- IrW4Nb5 [P4/mmm]: ML-DFT-r2SCAN lowest plasmon 15.8 eV
- Mo5Rh4Ir [P4/mmm]: ML-DFT-r2SCAN reflectance (450 nm) 65.4 %